Learned estimates of DFT results for possibly hypothetical materials (not first-principles results).

Formula; Symmetry; Case; Method; Remark; Result
Si3N4(10-10) (P31c) on SrO2(001) (I4/mmm); -; -; ML-r²SCAN+rVV10; this method failed a lab check; work of separation 1.77 J/m²
Bi8Sm13Li19O40; P1; -; ML-r²SCAN+rVV10, quasi-harmonic to first order; -; mean linear thermal expansion at 300 K by r2SCAN 6.2 10⁻⁶/K
Ni3Mn3Ac6Ge2O22; Pmm2; -; ML-r²SCAN+U; -; estimated band gap 0.94 eV
NiBi2O4; I4/mmm; O vacancy migration, ion charge: -2, path: the easiest; ML-r²SCAN on a learned potential's paths; -; migration barrier 0.56 eV
amorphous Al85Mg15 oxynitride with 38% N; -; -; an ML model of a learned potential; -; density 2.95 g/cm³
Cr3B8Mo9O48; P21; -; ML-r2SCAN; without LO-TO splitting; top optical phonon 1277 cm⁻¹
(26-1) ZrTh3Li8Te12 surface; C2; -; ML-r2SCAN; -; surface energy 0.35 J/m²
Fm-3m Rb2O(110) on F-43m BeTe(110); -; -; ML-r²SCAN+rVV10; this method failed a lab check; work of separation 0.77 J/m²